amorphous 61.5ZnO-31.8SnO2-2.6Ga2O3-4.1MgO (mol%) by ML-r2SCAN+rVV10 (remark: a learned potential made the glass) → formation energy -1.71 eV per atom
amorphous La84B16 by ML-r²SCAN (remark: a learned potential made the glass) → formation energy -0.03 eV per atom
amorphous Si51B36Ni13 by ML-r²SCAN (remark: a learned potential made the glass) → formation energy 0.19 eV per atom
amorphous 93Al2O3-7Ga2O3 (mol%) by ML-r2SCAN+rVV10 (remark: a learned potential made the glass) → formation energy -3.13 eV per atom
amorphous 25.8Al2O3-48.5HfO2-22La2O3-3.8Ta2O5 (mol%) by ML-r2SCAN+rVV10 (remark: a learned potential made the glass) → formation energy -3.57 eV per atom
amorphous Al35La32Sr22Hf11 oxide by ML-r2SCAN+rVV10 (remark: a learned potential made the glass) → formation energy -3.47 eV per atom
amorphous 62.7SnO2-20.5Ga2O3-16.9HfO2 (mol%) by ML-r2SCAN+rVV10 (remark: a learned potential made the glass) → formation energy -2.10 eV per atom
amorphous Si80Ta20 at 2.795 g/cm³ by ML-r2SCAN+rVV10 (remark: a learned potential made the glass) → formation energy 0.20 eV per atom